Surrogate-model predictions for real and hypothetical materials (not calculations):

Y<sub>6</sub>P<sub>2</sub>Te<sub>3</sub>Se (C2/m) by ML-r²SCAN+rVV10 => average interband dielectric loss factor ε″ over the 800–2500 nm band 11.7
La2RhGa3 (P6/mmm) by ML-r²SCAN => average interband dielectric loss factor ε″ over the 800–2500 nm band 36.3
ordered PtIn<sub>0.5</sub>Ga<sub>0.5</sub> (P2<sub>1</sub>/m) by ML-r²SCAN => average interband dielectric loss factor ε″ over the 800–2500 nm band 20.6
Ir<sub>2</sub>Rh<sub>5</sub>Mn (I4/mmm) by ML-r²SCAN => average interband dielectric loss factor ε″ over the 800–2500 nm band 93.4
HfZr2PdS (C2/m) by ML-r²SCAN => average interband dielectric loss factor ε″ over the 800–2500 nm band 36.9
TaNb5Ru2 (I4/mmm) by ML-r²SCAN => average interband dielectric loss factor ε″ over the 800–2500 nm band 58.1
IrNiCo<sub>6</sub> (C2/m) by ML-r²SCAN => average interband dielectric loss factor ε″ over the 800–2500 nm band 49.9
InZn<sub>4</sub>Ba<sub>5</sub> (P4/mmm) by ML-r²SCAN => average interband dielectric loss factor ε″ over the 800–2500 nm band 25.8